Surrogate-model predictions

* P4/mmm MnIr(101) on F-43m CdTe(100): surrogate r2SCAN+rVV10 (remark: this method failed a lab check: work of separation) work of separation 1.59 J/m²
* Si2N2O(100) with a Ho(10-10) overlayer: surrogate r2SCAN+rVV10 (remark: this method failed a lab check: work of separation) work of separation 3.78 J/m²
* Dy(10-10) with a Zr3Te(100) overlayer: surrogate r2SCAN+rVV10 work of separation 2.37 J/m²
* tetragonal GeO2(110) with a PtO2(010) overlayer: surrogate r2SCAN+rVV10 work of separation 0.36 J/m²
* Sn(101) with a NbB(001) overlayer: surrogate r2SCAN+rVV10 work of separation 2.65 J/m²
* cubic GeTe(100) with an AlN(10-10) overlayer: surrogate r2SCAN+rVV10 work of separation 1.14 J/m²
* CdF2(110)–Hf(0001) interface: surrogate r2SCAN+rVV10 (remark: this method failed a lab check: a work of adhesion's change between two substrates) work of separation 3.13 J/m²
* Ce(001) on Li2SiO3(100) (lithium metasilicate structure): surrogate r2SCAN+rVV10 (remark: this method failed a lab check: a work of adhesion's change between two substrates) work of separation 0.85 J/m²